Task: estimate the ML-r²SCAN+rVV10 result for amorphous 77.3TiO2–20.2La2O3–2.5Bi2O3 (mol%) (remark: a learned potential made the glass).
Answer: dens. 5.12 g/cm3